Estimates, from a fitted model

Columns: ML-estimated H_V [GPa]; ML-estimated thermal conductivity k [W/(m K)]; ML-estimated highest phonon frequency [cm⁻¹]; ML-estimated Young's modulus E [GPa]
MgLa2Si2 = 5.1 3.27 330 107
ZnSO3 = 4.0 2.25 1100 67
Ta0.26W0.74C = 22 57 720 595
Zr0.8Y0.2O1.926 = 14 2.09 770 222
Re2Sn5 = 3.9 9.3 210 129
SnZr (space group Pnma, No. 62) = 5.2 11.6 230 138
Cu5Al9Na3Ge19 = 5.0 12.9 350 90
Co5B2As (space group I4/mcm) = 9 12.3 590 201
CuRh3B0.82C0.18 (space group Pm-3m, No. 221) = 5.9 26.2 630 220
Y0.94Pr0.06H1.88 = 3.7 34.8 1100 134
Co2Sb9 = 3.8 7.2 230 110
Au5In = 1.8 70 140 67
Nb5CuGe3 = 8 12.0 320 250